Estimates for ideal, clean interfaces

Calculations on Pm-3m MgAu(100) on Cmcm BaPd(010) with estimated r2SCAN+rVV10 yield a work of separation (WoS) of 1.59 J m-2.

Calculations on cubic BaNbO3(100) with an orthorhombic Ru5Si3(010) overlayer with estimated r2SCAN+rVV10 yield a work of separation (WoS) of 2.36 J m-2.

With estimated r2SCAN+rVV10, we obtain for rutile IrO2(101) with a cubic Fe(100) overlayer a work of separation (WoS) of 3.96 J m-2.

With estimated r2SCAN+rVV10, we obtain for InSe(0001) (P-6m2) with a fluorite CaF2(111) overlayer a work of separation (WoS) of 0.31 J m-2.

With estimated r2SCAN+rVV10, we obtain for emplectite BiCuS2(001) with an orthorhombic BaPd(010) overlayer (remark: this method failed a lab check: work of separation) a work of separation (WoS) of 1.33 J m-2.

Calculations on P42/nmc Nb4O5(201) on R-3m Sr2NI(0001) with estimated r2SCAN+rVV10 (remark: this method failed a lab check: work of separation) yield a work of separation (WoS) of 0.31 J m-2.

Calculations on Pm-3m NbO(100) on P63/mmc SrCuAs(10-10) with estimated r2SCAN+rVV10 (remark: this method failed a lab check: work of separation) yield a work of separation (WoS) of 1.73 J m-2.

Calculations on hexagonal Hf(10-10) with a C15 NdPt2(110) overlayer with estimated r2SCAN+rVV10 yield a work of separation (WoS) of 4.12 J m-2.

Calculations on Al(111)/Al2SiO5(001) with estimated r2SCAN+rVV10 (remark: this method failed a lab check: a work of adhesion's change between two substrates) yield an interfacial cleavage energy of 0.83 J m-2.

Calculations on Zn(0001)/CaF2(110) with estimated r2SCAN+rVV10 (remark: this method failed a lab check: a work of adhesion's change between two substrates) yield an interfacial cleavage energy of 0.48 J m-2.

With estimated r2SCAN+rVV10, we obtain for fcc Rh(100) with a hexagonal Zr5Ge3(10-10) overlayer a work of separation (WoS) of 5.13 J m-2.

Calculations on fluorite-type NiSi2(110) with a bcc K(100) overlayer with estimated r2SCAN+rVV10 yield a work of separation (WoS) of 1.1 J m-2.

With estimated r2SCAN+rVV10, we obtain for orthorhombic Ag3PS4(100) with a scheelite-type ZrGeO4(112) overlayer a work of separation (WoS) of 0.81 J m-2.

With estimated r2SCAN+rVV10, we obtain for Be(0001)/CoSi(001) (remark: this method has passed no lab check, and failed one on pairs that react) an interfacial cleavage energy of 3.07 J m-2.

With estimated r2SCAN+rVV10, we obtain for L12 ScRh3(100) with a fcc Pt(110) overlayer a work of separation (WoS) of 4.72 J m-2.

Calculations on tetragonal Mo2B(101) with a cubic YB12(110) overlayer with estimated r2SCAN+rVV10 yield a work of separation (WoS) of 4.97 J m-2.

With estimated r2SCAN+rVV10, we obtain for P63/mcm Sc5Ge3(0001) on F-43m GaAs(111)B (remark: this method failed a lab check: work of separation) a work of separation (WoS) of 2.47 J m-2.

With estimated r2SCAN+rVV10, we obtain for P4/mmm CoPt(100) on R-3c MgCO3(10-14) (remark: this method failed a lab check: work of separation) a work of separation (WoS) of 0.62 J m-2.

With estimated r2SCAN+rVV10, we obtain for TiO2(101) (P4_2/mnm) with an InSe(0001) (P6_3/mmc) overlayer a work of separation (WoS) of 0.26 J m-2.

With estimated r2SCAN+rVV10, we obtain for B2 VTc(111) with a tetragonal FePt(100) overlayer a work of separation (WoS) of 5.24 J m-2.

With estimated r2SCAN+rVV10, we obtain for fcc Al(100) with a cubic ScAl3(111) overlayer a work of separation (WoS) of 2.01 J m-2.

Calculations on Im-3m W(111) on Pbcn V2C(010) with estimated r2SCAN+rVV10 yield a work of separation (WoS) of 5.43 J m-2.

With estimated r2SCAN+rVV10, we obtain for Fd-3m Ge(100) on P-43m Cu3TaSe4(100) a work of separation (WoS) of 0.7 J m-2.

With estimated r2SCAN+rVV10, we obtain for rock-salt ThSe(100) with a tetragonal Ti4O5(001) overlayer a work of separation (WoS) of 1.06 J m-2.

Calculations on Ca(111) on VSi2(0001) (C40 structure) with estimated r2SCAN+rVV10 (remark: this method has passed no lab check, and failed one on pairs that react) yield an interfacial cleavage energy of 1.92 J m-2.

With estimated r2SCAN+rVV10, we obtain for cubic OsSi(110) with a tetragonal CuInSe2(110) overlayer a work of separation (WoS) of 1.49 J m-2.

With estimated r2SCAN+rVV10, we obtain for orthorhombic PtSi(100) with a fcc Au(100) overlayer a work of separation (WoS) of 2.69 J m-2.

With estimated r2SCAN+rVV10, we obtain for F-43m ZnTe(110) on Cc Cu2SiS3(010) a work of separation (WoS) of 0.21 J m-2.

With estimated r2SCAN+rVV10, we obtain for rhombohedral RbHoSe2(0001) with a rhombohedral Bi4Se3(0001) overlayer (remark: this method failed a lab check: work of separation) a work of separation (WoS) of 0.28 J m-2.

With estimated r2SCAN+rVV10, we obtain for anti-Ruddlesden–Popper Ca4Bi2O(001) with a bcc Ta(110) overlayer (remark: this method failed a lab check: work of separation) a work of separation (WoS) of 1.43 J m-2.

Calculations on CdSb-type ZnAs(010) with a hexagonal Nb3S4(10-10) overlayer with estimated r2SCAN+rVV10 (remark: this method failed a lab check: work of separation) yield a work of separation (WoS) of 1.33 J m-2.

With estimated r2SCAN+rVV10, we obtain for Fddd TiSi2(001) on Pm-3m KZnF3(110) (remark: this method failed a lab check: work of separation) a work of separation (WoS) of 1.28 J m-2.